Estimates, from a fitted model

For each compound: ML-estimated lattice contribution to the thermal conductivity [W/(m K)]; ML-estimated characteristic Debye temperature [kelvins]; ML-estimated Young's modulus [GPa]; ML-estimated ΔH_f [eV/atom]; ML-estimated shear modulus G [gigapascals]
P-3m1 GaPdSb2 is 2.7 239 90 -0.39 33.3
CoC0.97Ge0.03 is 15 616 300 0.10 116
NiMo<sub>4</sub>Se<sub>6</sub>S<sub>2</sub> is 6.2 299 110 -0.70 45.1
Zr<sub>7</sub>Te<sub>6</sub>As<sub>6</sub>Ge<sub>2</sub> is 3.3 265 100 -1.0 39.7
Ta<sub>0.81</sub>Co<sub>0.92</sub>Ge<sub>0.08</sub>Sb is 2.6 323 190 -0.31 76
La<sub>2</sub>Cu<sub>4</sub>S<sub>7</sub> is 1.7 294 80 -1.1 31.8
BeCuP is 6.1 477 160 -0.31 64
HfCu<sub>5</sub>Te<sub>2</sub> (P6<sub>3</sub>/mmc, No. 194) is 1.5 234 100 -0.30 36.3
Cu<sub>0.01</sub>Bi<sub>2</sub>S<sub>2.82</sub>Se<sub>0.18</sub> (R-3m, No. 166) is 0.73 191 49 -0.31 19.7
Ba<sub>5</sub>Ti<sub>6</sub>Ga<sub>2</sub>Sb<sub>8</sub> is 1.7 232 75 -0.8 30.4
BiTeF is 1.5 151 34 -1.1 13.3
YbSi<sub>2</sub>Fe<sub>0.5</sub>Rh<sub>1.5</sub> is 7.2 329 190 -0.9 71
BeK(NiSb)<sub>2</sub> is 3.6 256 70 -0.32 27.4
InAg4Bi3Te2Se6 is 0.36 162 45 -0.30 17.2
PrTb3S6 is 2.4 287 90 -2.4 36.8
Pbam Mg5In2Sb6 is 1.5 216 51 -0.31 20.0
GdCd<sub>2</sub>InSe<sub>5</sub> is 1.1 192 50 -1.1 19.3
YSb<sub>2</sub>Pd is 1.8 235 90 -0.9 31.2
MgHgGe is 2.3 225 68 -0.19 27.7
CsLuCdS3 is 1.6 190 44 -1.6 17.5
Zn4AgP3 is 2.2 320 100 -0.32 39.5
RuSn<sub>2</sub>Te is 2.4 234 110 -0.31 41.6
MgCoSn is 3.8 333 110 -0.17 45.7
MnBiSeO is 1.5 185 65 -1.0 25.3
SiBiZr3 is 5.8 278 160 -0.79 63
Sr4Mn3CN6 is 3.5 328 90 -0.8 35.9
BaGaAlS4 is 1.9 273 54 -1.6 21.8
Sn<sub>2</sub>SeS is 0.9 201 49 -0.49 20.9
PrAl8Ge0.99Pd4.01 is 3.2 380 160 -0.72 61
SrMgSe2 is 4.1 280 75 -1.9 30.6
Cu<sub>0.01</sub>Bi<sub>2</sub>Te<sub>2.56</sub>Se<sub>0.44</sub> is 0.8 160 49 -0.19 19.1
Cs<sub>2</sub>Cd<sub>9</sub>GeAs<sub>8</sub> is 0.67 186 47 -0.29 18.4